Properties predicted by machine learning for real and hypothetical materials (not calculations):

We ran ML-r²SCAN+rVV10 with HSE06 band edges on a Nb2Se(001)/Bi2Te3(0001) stack (remark: this method failed a lab check) and found that its Schottky barrier to the conduction band is -0.85 eV.

When NaCa2MgZr2ScTi (space group Cmcm) is calculated with ML-DFT (PBEsol), the bulk modulus K is 33.2 GPa.

When a HgCdS (Hg content 12.5%)/InAlAs (In content 50%) heterostructure, strained to AlAs0.875P0.125 (001) is calculated with ML-HSE06 + SOC (remark: this method failed a lab check), the CBM of the second layer relative to the first layer is 0.88 eV.

When SrCaSiO4 (space group Fd-3m) is calculated with ML-DFT (r2SCAN), the static dielectric constant ε_0 is 13.6.

We ran ML-DFT (r2SCAN) on glassy silicon phosphorus yttrium oxide (P/(Si+P+Y) = 0.3, Y/(Si+P+Y) = 0.12) (remark: a learned potential made the glass) and found that its low-frequency dielectric constant is 5.07.

We ran ML-DFT (r2SCAN) on Cu2CdO3 (space group R3c) and found that its estimated bandgap is 0.35 eV.

We ran an ML model of a dielectric-dependent hybrid + SOC on a SrHfO3/KTa0.25Nb0.75O3 heterostructure, strained to KNbO3 (001) (remark: this method failed a lab check) and found that its VBM of the first layer relative to the second layer is -0.34 eV.

When La3Mg2Au3Sn (space group P2) is calculated with ML-DFT (r2SCAN), the estimated bandgap is 0.00 eV.

We ran ML-r²SCAN+rVV10 on Rb3Mo2O7Cl (space group P6_3/mmc) and found that its estimated bandgap is 4.25 eV.

We ran ML-DFT (r2SCAN) on the CuTe/Si(001) contact and found that its energy per unit interface area is 0.51 J/m2.

We ran ML-DFT (r2SCAN) on La2SiAs (space group P3m1) and found that its estimated bandgap is 0.00 eV.

When O migration by the vacancy mechanism in CaTa4O11 (space group P6322) (charge: -2, path: the easiest) is calculated with ML-HSE06 on a learned potential's paths, the migration energy ΔE_m is 0.54 eV.

When Ni on Zn's site in ZnIn2TeSe3 (space group P1) is calculated with ML-r²SCAN+rVV10 with HSE06 band edges (remark: further charges may be stable), the acceptor level (0/−) above E_v is 1.38 eV.

We ran ML-DFT (r2SCAN) on Cs3ReN3 (space group Cmcm) and found that its formation energy from the elements is -0.45 eV per atom.

When Zn diffusion via vacancies in ZnTe (space group R3m) (ion charge: 2, path: the easiest) is calculated with ML-r²SCAN+rVV10 on a learned potential's paths, the migration energy ΔE_m is 1.20 eV.

When RhPdSi2 (space group Pmc2_1) is calculated with ML-DFT (r2SCAN), the formation energy from the elements is -0.70 eV per atom.